compound  symmetry  system  method  remark  result
monoclinic TiSi<sub>6</sub>PbO<sub>16</sub>  C2/c, #15  -  ML-DFT-r2SCAN  without LO-TO splitting  highest phonon wavenumber at q = 0 (without LO–TO splitting) 1213 cm⁻¹
monolayer SnS on VTe2  -  -  ML-r2SCAN+rVV10 with HSE06 band edges  this method failed a lab check  n-type Schottky barrier height 1.61 eV
trigonal actinium aluminum tungsten oxide AcAlWO<sub>6</sub>  P312, #149  -  ML-DFT-r2SCAN  -  static k value 22.1
monoclinic Rb<sub>3</sub>VO<sub>8</sub>C  Cm, #8  at a temperature of 300 K  ML-DFT-r2SCAN  -  κ<sub>L</sub> (isotopically pure) 0.74 W/(m·K)
tetragonal chromium palladium telluride CrPd<sub>14</sub>Te  P4/mmm, #123  -  ML-DFT-r2SCAN  -  Drude plasma frequency 3.46 eV
ZrGeO  P4/nmm  -  ML-DFT-r2SCAN  -  estimated electronic band gap 0.00 eV
monoclinic silver vanadium chloride Ag<sub>2</sub>VCl<sub>7</sub>  C2/c, #15  -  ML-DFT-HSE06  -  estimated electronic band gap 0.91 eV
cubic intermetallic NbIrCuAl  F-43m, #216  (210) face  ML-DFT-r2SCAN  -  ionization potential (IP) 4.33 eV